Output of a DFT surrogate for possibly hypothetical materials (not simulated directly):

At the ML-r2SCAN+rVV10 with HSE06 band edges level, Cd-site Ag (Ag_Cd) in Mg2CdZn2Te5 in #119 (remark: further charges may be stable) shows a (0/−) CTL above the VBM of 0.4 eV.

According to ML-DFT-PBEsol, the (210) surface of TiNb4C4 in I4/m has a work function of 3.8 eV.

At the ML-DFT-r2SCAN level, a KMo6Se2S10(1 0 0) slab in #2 shows a work function of 4.5 eV.

At the ML-RPBE level, a VTa3(1 1 0) slab in #225 shows a COOH adsorption energy (RPBE) of -2.0 eV.